Machine-learning estimates, not calculations

* 3C-SiC, S–Zr defect pair (S_C–Zr_Si): ML-predicted DFT-HSE06 (remark: shallow levels aren't counted) (+2/+1) defect level below the bottom of the conduction band 0.05 eV
* monoclinic ZrO₂, Lu–Nb defect pair (Lu_Zr–Nb_Zr): surrogate DFT-HSE06 binding energy E_b (neutral defects, energy cost of separating the pair) 3.57 eV
* monoclinic HfO₂, C hopping between interstitial positions, q = 0: ML-estimated DFT-r2SCAN migration barrier 2.15 eV